According to ML-HSE06 hybrid DFT, a (102)-oriented surface of SrAsO3F [P2_1/c] (from the bulk band edges) has an ionization energy of 8.68 eV. According to ML-r2SCAN+rVV10, a (102)-oriented surface of Mg2KCl5 [I4/mcm] (from the bulk band edges) has an ionization energy of 7.59 eV. According to ML-r2SCAN meta-GGA, a (010)-oriented surface of CuAuBaO3 [Cmcm] (from the bulk band edges) has an ionization energy of 3.28 eV. According to ML-HSE06 hybrid DFT, a (02-21)-oriented surface of NiMgF6 [R-3] (from the bulk band edges) has an ionization energy of 11.70 eV. According to ML-HSE06 hybrid DFT, the (10-14) surface of CeHIBr [P-3m1] (from the bulk band edges) has an ionization energy of 6.14 eV. According to ML-r2SCAN meta-GGA, a (001)-oriented surface of HgLi2GeSeS3 [Cm] (from the bulk band edges) has an ionization energy of 5.63 eV. At the ML-r2SCAN+U level, a (001)-oriented surface of BaGeO3 (barium metagermanate) [Pbcn] (from the bulk band edges) shows an ionization energy of 5.95 eV. According to ML-r2SCAN meta-GGA, a (110)-oriented surface of Sr2MgMoO6 (strontium magnesium molybdenum oxide) [Fm-3m] (from the bulk band edges) has an ionization energy of 6.36 eV. At the ML-r2SCAN meta-GGA level, a (001)-oriented surface of In4Sc5La6N15 [P2_12_12_1] (from the bulk band edges) shows an ionization energy of 3.27 eV. At the ML-HSE06 hybrid DFT level, the (001) surface of Ba2SnTe4 [P21] (from the bulk band edges) shows an ionization energy of 4.37 eV. According to ML-r2SCAN+rVV10, a (110)-oriented surface of SnFe2In2Se8 [P1] (from the bulk band edges) has an ionization energy of 5.97 eV. At the ML-r2SCAN meta-GGA level, a (001)-oriented surface of Ni2FeNaP3O11 [P-1] (from the bulk band edges) shows an ionization energy of 5.03 eV. According to ML-HSE06 hybrid DFT, the (100) surface of PuNb2O8 [C2/m] (from the bulk band edges) has an ionization energy of 8.85 eV. At the ML-HSE06 hybrid DFT level, a (20-1)-oriented surface of PdSr8Si2O14 [C2] (from the bulk band edges) shows an ionization energy of 5.65 eV. At the ML-HSE06 hybrid DFT level, the (10-1) surface of SbO(PO4) [C2/c] (from the bulk band edges) shows an ionization energy of 10.11 eV. According to ML-r2SCAN+rVV10, the (010) surface of Cu2MgSiTe3S [Cm] (from the bulk band edges) has an ionization energy of 5.30 eV. At the ML-HSE06 hybrid DFT level, a (010)-oriented surface of ZrBa4Sb4 [P-1] (from the bulk band edges) shows an ionization energy of 3.38 eV. At the ML-HSE06 hybrid DFT level, a (101)-oriented surface of ThTl2Te3 [C2/m] (from the bulk band edges) shows an ionization energy of 4.86 eV. At the ML-r2SCAN+U level, a (110)-oriented surface of CrLaPbO4 [I4mm] (from the bulk band edges) shows an ionization energy of 4.76 eV. According to ML-r2SCAN meta-GGA, a (103)-oriented surface of MgY2O4 [Pnma] (from the bulk band edges) has an ionization energy of 6.02 eV. At the ML-HSE06 hybrid DFT level, a (01-111)-oriented surface of As2Te3 (diarsenic tritelluride) [R-3m] (from the bulk band edges) shows an ionization energy of 4.87 eV. According to ML-HSE06 hybrid DFT, a (110)-oriented surface of MnAg2As2S6 [P2_1/c] (from the bulk band edges) has an ionization energy of 6.20 eV. At the ML-HSE06 hybrid DFT level, a (101)-oriented surface of SrRa2H6 [Pnma] (from the bulk band edges) shows an ionization energy of 4.61 eV. According to ML-HSE06 hybrid DFT, a (130)-oriented surface of TiLiRb2Sb2 [Ibam] (from the bulk band edges) has an ionization energy of 2.97 eV.